ML estimates

* amorphous Al52W24Si14Hf10 oxide: ML-r2SCAN+rVV10 (remark: a learned potential made the glass) elastic modulus (E) 85 GPa
* non-crystalline Hf₀.₆₂B₀.₃Ta₀.₀₈O₁.₈₉: ML-r2SCAN+rVV10 (remark: a learned potential made the glass) elastic modulus (E) 117 GPa
* amorphous Ni47Sr41K12 oxide: ML-r2SCAN+rVV10 (remark: a learned potential made the glass) elastic modulus (E) 52.8 GPa
* non-crystalline Al₀.₆₉Mg₀.₃₁O₁.₃₄₅: ML-r2SCAN+rVV10 (remark: a learned potential made the glass) elastic modulus (E) 141 GPa
* non-crystalline Ge₀.₀₈Sb₀.₁₂Se₀.₈: ML-r2SCAN+rVV10 (remark: a learned potential made the glass) elastic modulus (E) 14.5 GPa
* non-crystalline Si₀.₆₆B₀.₁₂Ca₀.₁₂Ti₀.₁O₁.₈₂: ML-r2SCAN+rVV10 (remark: a learned potential made the glass) elastic modulus (E) 59 GPa
* non-crystalline silicon yttrium aluminum oxynitride (Y/(Si+Y+Al) = 0.39, Al/(Si+Y+Al) = 0.22, N/(N+O) = 0.54): ML-r2SCAN+rVV10 (remark: a learned potential made the glass) elastic modulus (E) 142 GPa
* non-crystalline silicon magnesium strontium aluminum oxynitride (Mg/(Si+Mg+Sr+Al) = 0.17, Sr/(Si+Mg+Sr+Al) = 0.1, Al/(Si+Mg+Sr+Al) = 0.1, N/(N+O) = 0.32): ML-r2SCAN+rVV10 (remark: a learned potential made the glass) elastic modulus (E) 118 GPa
* non-crystalline La₀.₄₂As₀.₁₈Te₀.₄: ML-r2SCAN+rVV10 (remark: a learned potential made the glass) elastic modulus (E) 41.4 GPa
* non-crystalline P₀.₅₃Si₀.₄₂Bi₀.₀₅O₂.₂₄: ML-r2SCAN+rVV10 (remark: a learned potential made the glass) elastic modulus (E) 55 GPa
* amorphous In74Si17Ga9 oxide: ML-r2SCAN+rVV10 (remark: a learned potential made the glass) elastic modulus (E) 100 GPa
* a-Zr₀.₃₆Mo₀.₃₄Ta₀.₂₂Si₀.₀₈: ML-r2SCAN (remark: a learned potential made the glass; the modulus is about 15% above a fully relaxed glass's) elastic modulus (E) 113 GPa
* non-crystalline In₀.₄₈La₀.₂₄Zr₀.₁₉Si₀.₀₉O₁.₆₄: ML-r2SCAN+rVV10 (remark: a learned potential made the glass) elastic modulus (E) 97 GPa
* amorphous In37Zn32Ge20Ag11 oxide: ML-r2SCAN+rVV10 (remark: a learned potential made the glass) elastic modulus (E) 90 GPa
* amorphous H55C34O8B3 at 1.916 g/cm³: ML-r2SCAN+rVV10 (remark: a learned potential made the glass) elastic modulus (E) 95 GPa
* non-crystalline silicon calcium oxynitride (Ca/(Si+Ca) = 0.47, N/(N+O) = 0.68): ML-r2SCAN+rVV10 (remark: a learned potential made the glass) elastic modulus (E) 121 GPa
* non-crystalline Sn₀.₅₄Ga₀.₂₅Al₀.₂₁O₁.₇₇: ML-r2SCAN+rVV10 (remark: a learned potential made the glass) elastic modulus (E) 138 GPa
* non-crystalline Sn₀.₄₈Nb₀.₃₇Si₀.₁₅O₂.₁₈₅: ML-r2SCAN+rVV10 (remark: a learned potential made the glass) elastic modulus (E) 91 GPa
* amorphous C40Al41N14B5 at 2.181 g/cm³: ML-r2SCAN+rVV10 (remark: a learned potential made the glass) elastic modulus (E) 170 GPa
* amorphous Sn57W37In6 oxide: ML-r2SCAN+rVV10 (remark: a learned potential made the glass) elastic modulus (E) 81 GPa
* non-crystalline Sn₀.₅Ga₀.₂₈Si₀.₁₃Ge₀.₀₉O₁.₈₆: ML-r2SCAN+rVV10 (remark: a learned potential made the glass) elastic modulus (E) 111 GPa
* non-crystalline Si₀.₆₄Ga₀.₂₃Ge₀.₁₃O₁.₈₈₅: ML-r2SCAN+rVV10 (remark: a learned potential made the glass) elastic modulus (E) 61 GPa
* amorphous Si49B43C8 oxide: ML-r2SCAN+rVV10 (remark: a learned potential made the glass) elastic modulus (E) 39.9 GPa
* non-crystalline niobium lanthanum oxynitride (La/(Nb+La) = 0.07, N/(N+O) = 0.25): ML-r2SCAN+rVV10 (remark: a learned potential made the glass) elastic modulus (E) 102 GPa
* amorphous As28Te41Se31: ML-r2SCAN+rVV10 (remark: a learned potential made the glass) elastic modulus (E) 17.0 GPa
* a-Ni₀.₆₃Ge₀.₁₉B₀.₁₈: ML-r2SCAN (remark: a learned potential made the glass; the modulus is about 15% above a fully relaxed glass's) elastic modulus (E) 119 GPa
* amorphous Hf71Sr29 oxynitride with 40% N: ML-r2SCAN+rVV10 (remark: a learned potential made the glass) elastic modulus (E) 110 GPa
* non-crystalline silicon yttrium aluminum magnesium oxynitride (Y/(Si+Y+Al+Mg) = 0.26, Al/(Si+Y+Al+Mg) = 0.24, Mg/(Si+Y+Al+Mg) = 0.15, N/(N+O) = 0.66): ML-r2SCAN+rVV10 (remark: a learned potential made the glass) elastic modulus (E) 156 GPa
* non-crystalline As₀.₅₈Se₀.₄₂: ML-r2SCAN+rVV10 (remark: a learned potential made the glass) elastic modulus (E) 17.2 GPa
* non-crystalline Bi₀.₇₂Ge₀.₀₅Se₀.₂₃: ML-r2SCAN+rVV10 (remark: a learned potential made the glass) elastic modulus (E) 27.2 GPa
* a-Mg₀.₂₅Fe₀.₂₂Ni₀.₁₅Si₀.₃₈: ML-r2SCAN (remark: a learned potential made the glass; the modulus is about 15% above a fully relaxed glass's) elastic modulus (E) 112 GPa
* amorphous Mo77B23: ML-r2SCAN (remark: a learned potential made the glass; the modulus is about 15% above a fully relaxed glass's) elastic modulus (E) 217 GPa